Estimates, from a fitted model

ML-estimated highest phonon frequency [cm⁻¹]
CeCu₀.₉₆Co₀.₀₄Tl, 170
CsIF₆, 567
Bi₀.₉₆TeIr₀.₀₄, 133
Rb₃H₅Zn, 1330
K₂PbGeO₄, 764
VAg(AsS₃)₂, 460
CsFeSSe, 387
H₄PbCl₃N, 2186
LaGe0.25Si0.75I, 393
ErAlO3, 729
CaSrV₂O₇, 945
Rb2Fe2S3O12, 1218
Sr2H3Br, 1033
Sm3HoSeF10, 507
Ca₂Fe₀.₀₆Ni₀.₉₄W₀.₉₁O₆, 835
Tl2I4O, 464